Machine-learning estimates, not calculations

Crystal; Symmetry; System; Functional; Remark; Result
zincite (ZnO); -; Ga on Zn's site next to P on O's site; estimated HSE06; -; neutral complex dissociation energy 1.94 eV
SiC; F-43m; W migration by the interstitial mechanism, 3C, charge +2; ML-r2SCAN; -; activation energy for migration 2.2 eV
monoclinic HfO2; P21/c; W on Hf's site next to interstitial Cu; ML-predicted HSE06; -; energy lowering upon pairing, W_Hf(-1) + Cu_i(-1) + e⁻ → W_Hf–Cu_i(-3) 1.01 eV
InGaZnO4; P2/m; Sr on In's site next to W on In's site, an ordered alloy; ML-HSE06; -; binding energy (positive if they attract) (between neutral defects) 2.98 eV
Ge; -; Ba_Ge bound to a nearest-neighbour Ge vacancy in the +2 charge state, diamond-cubic; ML-predicted r2SCAN; -; migration enthalpy 2.26 eV
monoclinic ZrO2; P21/c; nearest-neighbor pair of Sn at a Zr site and F replacing an O atom; surrogate HSE06; -; complex binding energy for total charge -1 0.71 eV
quartz (SiO2); P3221; nearest-neighbor pair of substitutional zirconium on the silicon sublattice and a strontium atom occupying a silicon site; ML-HSE06; shallow levels aren't counted; position of the +1/0 level above the VBM 0.97 eV
diamond cubic Si; Fd-3m; nearest-neighbour configuration of interstitial Si and one Cr atom in an interstitial position; ML-predicted HSE06; shallow levels aren't counted; location of ε(+1/0) above the valence band edge 0.42 eV
Cu2O; Pn-3m; Ta_Cu substitutional defect and a single Ca atom replacing Cu side by side; ML-predicted HSE06; -; association energy for Ca_Cu(+1) + Ta_Cu(0) → Ca_Cu–Ta_Cu(+1) 0.66 eV
θ-Al2O3; C2/m; Na occupying one Al site adjacent to an extra Cl atom between lattice sites; ML-estimated HSE06; shallow levels aren't counted; +3/+2 level below the conduction band minimum 6.52 eV
A-type La2O3; -; Fe_La-V_La complex; estimated HSE06; -; energy gain upon Fe_La(-3) + v_La(-3) → Fe_La–v_La(-6) -0.8 eV
w-AlN; -; Y substituting for Al directly beside P on the Al sublattice; surrogate HSE06; shallow levels aren't counted; thermodynamic charge transition level (+2/0) from the valence band 3.79 eV
zinc-blende ZnS; -; Ga at a S site next to a Mo atom occupying a Zn site; estimated HSE06; -; neutral-state association energy 1.64 eV
ZnTe; F-43m; Ni_Zn substitution paired with interstitial fluorine; ML-predicted HSE06; -; binding energy for all-neutral constituents 0.2 eV
h-BN; -; single Cd atom replacing B with Fe at a site normally held by B as its nearest neighbour; estimated HSE06; -; energy released by the reaction Cd_B(0) + Fe_B(0) → Cd_B–Fe_B(0) 0.92 eV
zircon, ZrSiO4; -; 1NN complex of the Zn_Si substitutional defect with Mg at a site normally held by Zr; ML-predicted HSE06; -; binding energy (positive if they attract) (between neutral defects) 1.01 eV
GaN; P63mc; migration of interstitial iron, wurtzite, charge 0; ML-predicted HSE06; -; migration barrier 0.96 eV
Si2N2O; Cmc21; nearest-neighbor pair of a Zr atom occupying a Si site and a Ga_O substitution; estimated HSE06; shallow levels aren't counted; transition level above valence band (+1/0) 2.75 eV
rutile SnO2; -; complex of a Sc atom occupying a Sn site and a Zr_Sn substitution; ML-HSE06; -; binding energy of the pair in charge state -1 0.18 eV
2H-WS2; -; missing W atom next to a Fe_i interstitial; ML-HSE06; -; binding energy (positive if they attract) (between neutral defects) 3.52 eV
GaSb-I; -; Zr on the Ga sublattice and the Ti_Ga substitutional defect side by side; ML-predicted HSE06; shallow levels aren't counted; transition level above valence band (+2/0) 0.69 eV
Sc2O3; Ia-3; copper migration by the interstitial mechanism, bixbyite, charge 0; surrogate HSE06; -; migration barrier 0.76 eV
bulk 2H-MoS2; -; Ga substituting for S directly beside one C atom in place of a host S atom; estimated HSE06; -; binding energy for E_F pinned at the conduction band's bottom 0.37 eV
bixbyite In2O3; Ia-3; Lu replacing an In atom next to a F interstitial; ML-predicted HSE06; -; neutral-state association energy 0.45 eV
β-Si3N4; P63/m; S_N substitution beside lithium in place of one silicon atom; ML-HSE06; -; binding energy (positive if they attract) (Fermi level at mid-gap) 3.09 eV
ZnSe; -; diffusing S interstitials in charge state 0, zinc-blende; ML-r2SCAN; -; rate-limiting migration barrier 0.78 eV
cubic BAs; F-43m; I on As's site next to S on As's site; ML-estimated HSE06; -; binding energy (attraction positive) for I_As(+2) + S_As(+1) → I_As–S_As(+3) -0.84 eV
C; Fd-3m; P on C's site next to interstitial F; ML-HSE06; -; binding energy with pair and constituents neutral 5.78 eV
SrTiO3; I4/mcm; +1 state of mobile interstitial F, tetragonal; ML-estimated r2SCAN; -; energy barrier for diffusion (excluding formation) 1.68 eV